A fitted model's guesses for known or invented materials (not simulated directly):

Crystal & Functional & Remark & Valence band discontinuity ΔE$_v$ (positive if higher in the first layer) [eV] \\
\hline
junction between Mg$_{0.875}$Cd$_{0.125}$Se and Cd$_{0.625}$Hg$_{0.375}$S, pseudomorphic on InP(001) & ML-HSE06 + spin-orbit coupling & this method failed a lab check & -0.36 \\
junction between Zn$_{0.8125}$Cd$_{0.1875}$S$_{0.125}$Te$_{0.875}$ and Zn$_{0.125}$Cd$_{0.5625}$Mg$_{0.3125}$Se, pseudomorphic on AlSb(001) & ML-HSE06 + spin-orbit coupling & this method failed a lab check & 0.91 \\
junction between Ga$_{0.125}$In$_{0.875}$As and Al$_{0.9375}$In$_{0.0625}$As, pseudomorphic on InP(001) & ML-HSE06 + spin-orbit coupling & this method failed a lab check & 0.46 \\
CdTe/Cd0.3125Mg0.6875Te on CdTe(110) & ML-HSE06 + spin-orbit coupling & this method failed a lab check & 0.44 \\
junction between Ga$_{0.75}$Al$_{0.25}$Sb and Hg$_{0.125}$Mg$_{0.875}$S$_{0.3125}$Se$_{0.6875}$, pseudomorphic on GaSb(001) & ML-HSE06 + spin-orbit coupling & this method failed a lab check & 1.94 \\
junction between Ga$_{0.625}$Al$_{0.375}$N and ZnO, pseudomorphic on GaN(10$\bar{1}$0) & ML-HSE06 + spin-orbit coupling & this method failed a lab check & -0.28 \\
junction between CdTe$_{0.4375}$S$_{0.5625}$ and Cd$_{0.9375}$Zn$_{0.0625}$Te, pseudomorphic on CdTe(110) & ML-HSE06 + spin-orbit coupling & this method failed a lab check & -0.24 \\
junction between Cd$_{0.8125}$Zn$_{0.1875}$Se and InP$_{0.8125}$As$_{0.1875}$, pseudomorphic on InAs(001) & ML-HSE06 + spin-orbit coupling & this method failed a lab check & -0.52 \\
junction between CdTe$_{0.375}$S$_{0.625}$ and CdTe$_{0.3125}$Se$_{0.6875}$, pseudomorphic on GaSb(001) & ML-HSE06 + spin-orbit coupling & this method failed a lab check & -0.11 \\
junction between MgS and Zn$_{0.6875}$Hg$_{0.3125}$Se, pseudomorphic on GaAs(001) & ML-HSE06 + spin-orbit coupling & this method failed a lab check & -1.89 \\
junction between GaAs and In$_{0.25}$Al$_{0.125}$Ga$_{0.625}$As, pseudomorphic on AlAs$_{0.875}$Sb$_{0.125}$(110) & ML-HSE06 + spin-orbit coupling & this method failed a lab check & 0.07 \\
junction between In$_{0.8125}$Al$_{0.1875}$As$_{0.5}$P$_{0.5}$ and Ga$_{0.25}$In$_{0.75}$As, pseudomorphic on InP(001) & ML-HSE06 + spin-orbit coupling & this method failed a lab check & -0.35 \\
Zn0.0625Mg0.9375S0.4375Se0.5625/Hg0.3125Zn0.6875S0.0625Te0.9375 on GaSb(001) & ML-HSE06 + spin-orbit coupling & this method failed a lab check & -1.78 \\
junction between Al$_{0.75}$In$_{0.25}$P and Sn$_{0.125}$Ge$_{0.875}$, pseudomorphic on Al$_{0.4375}$Ga$_{0.5625}$As(001) & ML-HSE06 + spin-orbit coupling & this method failed a lab check & -1.66 \\
In0.25Al0.375Ga0.375As/In0.625Al0.375As on In0.75Al0.25As(001) & ML-HSE06 + spin-orbit coupling & this method failed a lab check & 0.15 \\
MgSe0.625Te0.375/Hg0.3125Mg0.6875Se on In0.875Al0.125As(001) & ML-HSE06 + spin-orbit coupling & this method failed a lab check & 0.22 \\
junction between Ge$_{0.96875}$Si$_{0.03125}$ and Ge$_{0.84375}$Si$_{0.15625}$, pseudomorphic on Si$_{0.875}$Ge$_{0.125}$(001) & ML-HSE06 + spin-orbit coupling & this method failed a lab check & 0.13 \\
Ge/In0.1875Ga0.8125P on Si0.59Ge0.41(001) & ML-HSE06 + spin-orbit coupling & this method failed a lab check & 1.09 \\
junction between Ga$_{0.5}$In$_{0.5}$P and Al$_{0.4375}$In$_{0.5625}$P, pseudomorphic on AlP(001) & ML-HSE06 + spin-orbit coupling & this method failed a lab check & 0.22 \\
Al0.0625Ga0.9375N/In0.0625Al0.6875Ga0.25N on GaN(10−10) & ML-HSE06 + spin-orbit coupling & this method failed a lab check & 0.31 \\
junction between Al$_{0.0625}$Ga$_{0.9375}$As$_{0.625}$P$_{0.375}$ and Ga$_{0.8125}$Al$_{0.1875}$P, pseudomorphic on GaAs(001) & ML-HSE06 + spin-orbit coupling & this method failed a lab check & 0.25 \\
junction between In$_{0.25}$Ga$_{0.75}$As$_{0.6875}$Sb$_{0.3125}$ and GaSb$_{0.375}$As$_{0.625}$, pseudomorphic on In$_{0.8125}$Ga$_{0.1875}$P(001) & ML-HSE06 + spin-orbit coupling & this method failed a lab check & 0.04 \\
junction between In$_{0.375}$Ga$_{0.625}$As$_{0.5}$Sb$_{0.5}$ and Ga$_{0.9375}$Al$_{0.0625}$Sb, pseudomorphic on AlSb(110) & ML-HSE06 + spin-orbit coupling & this method failed a lab check & -0.16 \\
junction between In$_{0.6875}$Al$_{0.125}$Ga$_{0.1875}$As$_{0.875}$Sb$_{0.125}$ and AlSb, pseudomorphic on InAs(001) & ML-HSE06 + spin-orbit coupling & this method failed a lab check & -0.11 \\
junction between Si and Cd$_{0.1875}$Zn$_{0.8125}$S, pseudomorphic on InAs(001) & ML-HSE06 + spin-orbit coupling & this method failed a lab check & 1.06 \\
junction between Cd$_{0.5625}$Zn$_{0.4375}$Se and Hg$_{0.3125}$Cd$_{0.5625}$Mg$_{0.125}$S, pseudomorphic on Zn$_{0.75}$Mg$_{0.25}$Te(110) & ML-HSE06 + spin-orbit coupling & this method failed a lab check & 0.28 \\
In0.3125Ga0.6875As0.375P0.625/In0.25Al0.125Ga0.625As0.875Sb0.125 on GaAs(001) & ML-HSE06 + spin-orbit coupling & this method failed a lab check & -0.50 \\
junction between Ga$_{0.8125}$Al$_{0.1875}$P and AlP, pseudomorphic on GaAs(001) & ML-HSE06 + spin-orbit coupling & this method failed a lab check & 0.50 \\
junction between Cd$_{0.4375}$Zn$_{0.5625}$Se and Al$_{0.125}$Ga$_{0.875}$As$_{0.375}$Sb$_{0.625}$, pseudomorphic on MgS$_{0.5}$Se$_{0.5}$(110) & ML-HSE06 + spin-orbit coupling & this method failed a lab check & -1.47 \\
junction between Ge and Zn$_{0.25}$Cd$_{0.25}$Mg$_{0.5}$S, pseudomorphic on Si$_{0.25}$Ge$_{0.75}$(001) & ML-HSE06 + spin-orbit coupling & this method failed a lab check & 2.43 \\
junction between GaP$_{0.6875}$As$_{0.3125}$ and GaP$_{0.625}$As$_{0.375}$, pseudomorphic on GaAs(001) & ML-HSE06 + spin-orbit coupling & this method failed a lab check & -0.01 \\
junction between Ga$_{0.75}$In$_{0.25}$As and Al$_{0.75}$In$_{0.25}$As, pseudomorphic on InP(110) & ML-HSE06 + spin-orbit coupling & this method failed a lab check & 0.39 \\